Estimates from a network trained on simulations (not simulated directly).

[ML-HSE] C8H18Cl4N2Se4Pt in P21/c: predicted band gap = 2.57 eV
[ML-HSE] Ba6Zn4Co6SO18 in I41/amd: predicted band gap = 2.58 eV
[ML-HSE] ZrSnTeS in P-4: predicted band gap = 0.00 eV
[ML-HSE] C7H5CuN5S3 in P-1: predicted band gap = 2.41 eV
[an ML model of an optimally tuned hybrid with spin-orbit coupling] Ca₂Lu₃BeGaSi₂O₁₃ in P-1: predicted band gap = 7.39 eV
[ML-DD-RSH-CAM with spin-orbit coupling] AlPd5 in Pmma: predicted band gap = 1.07 eV
[ML-HSE] Cs3K8SbTe4 in I4/m: predicted band gap = 1.75 eV
[ML-HSE] Cu₃Cr(AsO₄)₄ in Pm: predicted band gap = 1.46 eV
[ML-HSE] LiCu₂Br₄ in Imma: predicted band gap = 0.00 eV
[ML-HSE] Fr₃GaF₆ in P-1: predicted band gap = 7.16 eV
[ML-HSE] HgGaBr4 in P-42c: predicted band gap = 3.15 eV
[ML-HSE] Cs3EuCaSn3 in P21/m: predicted band gap = 0.86 eV
[ML-HSE] Fr₂Li₂TlF₇ in P6₃mc: predicted band gap = 5.16 eV
[ML-GW (G0W0@r²SCAN)] Rb₂Ti₄O₉ in C2/m: predicted band gap = 5.33 eV
[ML-HSE] RbTiSbTe3 in P21/m: predicted band gap = 0.78 eV
[ML-HSE] AgCdBTe₃ in P2₁/c: predicted band gap = 1.66 eV